Zn2SnSe4 (I-4), bismuth replacing tin by ML-DD-RSH-CAM (remark: further charges may be stable) -> transition level below conduction band (+1/0) 1.1 eV
HfZr8Ga41Pt7 (Imm2) by ML-DFT (r2SCAN) -> interband ε2 (0.5 eV) 63